crystal & symmetry & case & functional & remark & result \\
\hline
lithium barium gallium nitride LiBaGa$_3$N$_4$ & P3$_1$ & Ga vacancy defect (VGa), at the allowed chemical potentials that minimize its formation energy & ML-r2SCAN with HSE06 band edges & further charges may be stable & defect formation energy E^f for a mid-gap Fermi level 4.55 eV \\
copper aluminum oxide CuAlO$_2$ & R$\bar{3}$m & H at an interstitial site (H$_{i}$), at the allowed chemical potentials that minimize its formation energy & ML-r2SCAN with HSE06 band edges & further charges may be stable & defect formation energy E^f for a mid-gap Fermi level 1.84 eV \\
zirconium oxide Zr$_3$O$_7$ & P$\bar{1}$ & I at the O position (IO), at the allowed chemical potentials that minimize its formation energy & ML-r2SCAN with HSE06 band edges & further charges may be stable & defect formation energy E^f for a mid-gap Fermi level 3.89 eV \\
Bi$_3$SbO$_7$ & P$\bar{1}$ & Pb at the Bi position (PbBi), at the allowed chemical potentials that minimize its formation energy & ML-r2SCAN with HSE06 band edges & further charges may be stable & defect formation energy E^f for a mid-gap Fermi level 0.13 eV \\
K4Na2BiSb & P-6m2 & Sb vacancy, in the growth that favours it most & ML-r2SCAN+rVV10 with HSE06 band edges & further charges may be stable & defect formation energy E^f for a mid-gap Fermi level 0.52 eV \\
calcium gallium oxide Ca$_5$Ga$_6$O$_{14}$ & Cmc2$_1$ & vanadium at the Ga position & an ML model of the study of a defect (r2SCAN, against HSE06's band edges) & further charges may be stable & formation energy of the defect with the Fermi level at mid-gap, under growth conditions that favour it -0.32 eV \\
HgInGaSe$_2$S$_2$ & C2 & native In interstitial (In$_{i}$), at the allowed chemical potentials that minimize its formation energy & ML-r2SCAN with HSE06 band edges & further charges may be stable & defect formation energy E^f for a mid-gap Fermi level 1.32 eV \\
Bi(HSeO3)(SeO3) & Cc & S on O's site, in the growth that favours it most & ML-r2SCAN+rVV10 with HSE06 band edges & further charges may be stable & defect formation energy E^f for a mid-gap Fermi level 3.93 eV \\
Ca3Ge2As4 & P21/c & O on As's site, in the growth that favours it most & ML-r2SCAN with HSE06 band edges & further charges may be stable & defect formation energy E^f for a mid-gap Fermi level 1.79 eV \\
Ca4PbN4 & P42/nmc & N on Pb's site, in the growth that favours it most & ML-r2SCAN with HSE06 band edges & further charges may be stable & defect formation energy E^f for a mid-gap Fermi level 2.30 eV \\
mercury cadmium oxide Hg$_2$CdO$_3$ & Cc & N at an interstitial site (N$_{i}$) & an ML model of the study of a defect (r2SCAN+rVV10, against HSE06's band edges) & further charges may be stable & formation energy of the defect with the Fermi level at mid-gap, under growth conditions that favour it 3.40 eV \\
strontium gallium niobium oxide Sr$_2$GaNbO$_6$ & I4/m & La at the Sr position (LaSr) & an ML model of the study of a defect (r2SCAN, against HSE06's band edges, with one trapped carrier's self-interaction removed) & further charges may be stable & formation energy of the defect with the Fermi level at mid-gap, under growth conditions that favour it -0.93 eV \\
lithium cadmium gallium telluride LiCdGaTe$_3$ & C222$_1$ & Li vacancy defect (VLi) & an ML model of the study of a defect (r2SCAN, against HSE06's band edges) & further charges may be stable & formation energy of the defect with the Fermi level at mid-gap, under growth conditions that favour it 0.19 eV \\
calcium manganese beryllium phosphide CaMnBeP$_2$ & P2$_1$/c & Mn-on-P antisite (MnP), at the allowed chemical potentials that minimize its formation energy & ML-r2SCAN+rVV10 with HSE06 band edges & further charges may be stable & defect formation energy E^f for a mid-gap Fermi level 2.33 eV \\
GeSb$_4$Se$_8$ & F$\bar{4}$3m & Se-on-Ge antisite (SeGe), at the allowed chemical potentials that minimize its formation energy & ML-r2SCAN+rVV10 with HSE06 band edges & further charges may be stable & defect formation energy E^f for a mid-gap Fermi level 1.00 eV \\
Tl4V2O7 & P-3m1 & interstitial V, in the growth that favours it most & ML-r2SCAN with HSE06 band edges & further charges may be stable & defect formation energy E^f for a mid-gap Fermi level 2.12 eV \\